formula	method	remark	interface separation energy [J/m²]
interface between Tl(0001) and Ta<sub>3</sub>N<sub>5</sub>(011)	ML-r2SCAN+rVV10	this method failed a lab check	0.7
interface between Ir(001) and S-terminated Ti<sub>2</sub>SC(0001)	ML-r2SCAN+rVV10	this method failed a lab check	2.8